Q: What does ML-r²SCAN with hybrid band edges give for amorphous DyInO3 on 4H-SiC (remark: a learned potential made the glass; this method failed a lab check; 4f levels left out)?
A: The electron barrier from 4H-SiC into DyInO₃ is -1.4 eV.

Task: estimate the ML-DFT-r2SCAN result for the (100) surface of Mg1 P15 Tb16 (No. 229).
Answer: surface energy γ 0.8 J m⁻²

Q: What does ML-DFT-r2SCAN give for Ag3 O7 Si2 Y1 (No. 8)?
A: The static ε_r is 11.

Task: estimate the ML-r²SCAN+rVV10 result for the NbSe₂/1L-h-BN junction.
Answer: unrelaxed interfacial cleavage energy 0.3 J m⁻²

Task: estimate the ML-DFT-HSE06 result for a neutral vacancy on the S sublattice (V_S) in Ag2 Mg1 S4 Sn1 (No. 111) (S-rich growth conditions).
Answer: formation enthalpy 1.8 eV

Task: estimate the ML-DFT-r2SCAN result for Au2 Cu1 (No. 12).
Answer: modulus of rigidity 28 GPa

Q: What does ML-DFT-HSE06 give for a vacancy on the Cs sublattice (V_Cs) in Cl12 Cs4 La1 Nd1 Tl2 (No. 1) (remark: further charges may be stable; 4f levels left out)?
A: The donor level (0/+) above E_v is 0.6 eV.

Q: What does ML-r²SCAN+rVV10 give for cubic PbTe(111)/TiO₂(112) (I4₁/amd) (remark: this method failed a lab check)?
A: The work of separation is 0.3 J m⁻².

Task: estimate the ML-r²SCAN+rVV10 with HSE06 band edges result for a monoclinic NbTe₂(101̄)/orthorhombic MoO₃(100) stack (remark: this method failed a lab check).
Answer: electron Schottky barrier 0.3 eV

Q: What does an ML model of a dielectric-dependent hybrid with spin–orbit coupling give for a KTaO₃/PbZrO₃ heterostructure, pseudomorphic on YIn₀.₇₅Lu₀.₂₅O₃(001) (remark: this method failed a lab check)?
A: The hole barrier from KTaO₃ into PbZrO₃ is -0.9 eV.

Q: What does an ML model of the study of a defect (r²SCAN, against HSE06's band edges) give for Si at the Sr position (Si_Sr) in Cr1 O5 Sr2 (No. 12) (remark: further charges may be stable)?
A: The energy of formation of the defect with the Fermi energy at the gap centre, in the growth limit that favours it is 2.3 eV.

Task: estimate the ML-DFT-r2SCAN result for a neutral Sc vacancy in Sc5Zn5Ni3Ir2 (P-43m) (Sc-rich).
Answer: formation enthalpy 2.5 eV

Task: estimate the ML-r²SCAN+rVV10 with HSE06 band edges result for monolayer Bi2Se3 on Pb(111) (remark: this method failed a lab check).
Answer: electron Schottky barrier -0.8 eV

Task: estimate the ML-DFT-HSE06 result for Bi1 Na1 Se3 Sr1 (No. 12).
Answer: estimated E_g 2.1 eV

Q: What does ML-r²SCAN+U and HSE06 give for O8 Sn1 V1 Y2 (No. 22)?
A: The ε_∞ is 4.1.

Task: estimate the ML-r²SCAN+rVV10 result for O2 P1 Rb1 S1 (No. 2) (remark: without LO-TO splitting).
Answer: ω_max(Γ) 1220 cm^-1